{"formula": "hexagonal titanium(0001) on a cubic dysprosium oxide (110) substrate", "xc": "ML-r²SCAN+rVV10", "remark": "this method failed a lab check", "work of separation [J/m²]": 2.03}
{"formula": "I4/mmm Ba2ZnN2(001) on I4/mmm Ba2HfS4(001)", "xc": "ML-r²SCAN+rVV10", "remark": "this method failed a lab check", "work of separation [J/m²]": 0.74}
{"formula": "Cmcm NbB(001) on P-4m2 AlInP2(112) [zincblende (110)]", "xc": "ML-r²SCAN+rVV10", "remark": "this method failed a lab check", "work of separation [J/m²]": 2.42}
{"formula": "cubic lithium(110) on a cubic trinickel silicide (100) substrate, fit 4", "xc": "ML-r²SCAN+rVV10", "remark": "this method failed a lab check", "work of separation [J/m²]": 2.72}
{"formula": "tetragonal barium hydride iodide (001) on a tetragonal Cu2ZnSiTe4(001) substrate", "xc": "ML-r²SCAN+rVV10", "remark": "this method failed a lab check", "work of separation [J/m²]": 0.35}
{"formula": "cubic copper tantalum selenide (110) on a cubic aluminum phosphide (110) substrate", "xc": "ML-r²SCAN+rVV10", "remark": "this method failed a lab check", "work of separation [J/m²]": 0.81}
{"formula": "tetragonal titanium hydride (101) on a cubic copper vanadium selenide (110) substrate", "xc": "ML-r²SCAN+rVV10", "remark": "this method failed a lab check", "work of separation [J/m²]": 0.92}
{"formula": "R-3c Zr3O(10-11) on Fm-3m MgO(100)", "xc": "ML-r²SCAN+rVV10", "remark": "this method failed a lab check", "work of separation [J/m²]": 1.23}
{"formula": "cubic niobium(110) on a rhombohedral gallium oxide (01-12) substrate", "xc": "ML-r²SCAN+rVV10", "remark": "this method failed a lab check", "work of separation [J/m²]": 2.89}
{"formula": "P6/mmm TiB2(0001) on P42/mnm MgF2(110)", "xc": "ML-r²SCAN+rVV10", "remark": "this method failed a lab check", "work of separation [J/m²]": 1.05}
{"formula": "orthorhombic zinc orthostannate (010) [spinel (110)] on a rhombohedral aluminum fluoride (0001) substrate", "xc": "ML-r²SCAN+rVV10", "remark": "this method failed a lab check", "work of separation [J/m²]": 1.55}
{"formula": "monoclinic lanthanum oxyorthosilicate (100) on a cubic manganese selenide (100) substrate", "xc": "ML-r²SCAN+rVV10", "remark": "this method failed a lab check", "work of separation [J/m²]": 0.91}
{"formula": "trigonal tellurium(10-10) on a hexagonal zinc oxide (10-10) substrate", "xc": "ML-r²SCAN+rVV10", "remark": "this method failed a lab check", "work of separation [J/m²]": 0.52}
{"formula": "cubic tetrairon nitride (111) on a cubic sodium selenide (111) substrate", "xc": "ML-r²SCAN+rVV10", "remark": "this method failed a lab check", "work of separation [J/m²]": 0.79}
{"formula": "monoclinic tantalum pentoxide (100) on a tetragonal tin dioxide (100) substrate", "xc": "ML-r²SCAN+rVV10", "remark": "this method failed a lab check", "work of separation [J/m²]": 1.66}
{"formula": "Cmcm BaPd(010) on Pm-3m SrTiO3(100), fit 2", "xc": "ML-r²SCAN+rVV10", "remark": "this method failed a lab check", "work of separation [J/m²]": 1.52}